# Values estimated by a neural network for known or invented materials (not first-principles results)

Q: What does ML-r²SCAN+rVV10 with HSE06 band edges give for Pt$_{2}$Si$_{3}$(0001) [P6$_{3}$/mmc] on a strontium chloride (111) [Fm$\bar{3}$m] substrate (remark: this method failed a lab check)?
A: The electron barrier is 2.6 eV.

Task: estimate the ML-r²SCAN+rVV10 with HSE06 band edges result for zirconium disilicide (021) [Cmcm] on a potassium tetrachloroplatinate (111) [P4/mmm] substrate (remark: this method failed a lab check).
Answer: electron barrier 1.0 eV